Estimated by a model fitted to DFT

formula; theory; remark; work of separation [J/m^2]
Pnma IrSi(010) on P63mc AlN(0001)A; ML-estimated r²SCAN+rVV10; this method failed a lab check: work of separation; 2.97